Surrogate-model predictions

| Crystal | Space group | System | Theory | Remark | Result |
|---|---|---|---|---|---|
| 4H-SiC | - | first-neighbour pair formed by Ga substituting for Si and the Ni interstitial | surrogate HSE06 | - | binding energy in the neutral charge state 1.7 eV |
| monoclinic HfO2 | - | complex of Sn on the Hf site and an extra, interstitial C atom | ML-predicted HSE06 | shallow levels aren't counted | ε(+1/0) − E_V 3.05 eV |
| Al2O3 | C2/m | Ta on interstitial sites, q = +1, θ-phase | surrogate r2SCAN | - | migration barrier 0.83 eV |
| wurtzite GaN | - | K on Ga's site next to Zn on Ga's site | ML-predicted HSE06 | - | reaction energy gain for K_Ga(0) + Zn_Ga(-1) → K_Ga–Zn_Ga(-1) 0.48 eV |